Estimates for ideal, clean interfaces

At the ML-estimated r2SCAN+rVV10 level, B2 YAg(111) on a hexagonal YCu₅(0001) substrate shows a work of separation of 3.1 J/m². According to ML-estimated r2SCAN+rVV10, rock-salt ErAs(100) on a hexagonal TaB₂(101̄1) substrate has a work of separation of 1.6 J/m².